# Predictions of a model fitted to DFT for known or invented materials

With ML-DD-RSH-CAM, we obtain for magnesium incorporated on the yttrium sublattice in yttrium disilicate in C2/m (remark: further charges may be stable) a (+/0) donor level above the valence band of 1.01 eV.

With ML-DD-RSH-CAM, we obtain for bromine incorporated on the selenium sublattice in AgCdSbSe4 in I-4 (remark: further charges may be stable) a (+/0) donor level above the valence band of 1.22 eV.